{"formula": "NaSbO2", "sg": "No. 13", "xc": "ML-r2SCAN", "E_coh [eV atom⁻¹]": 3.9}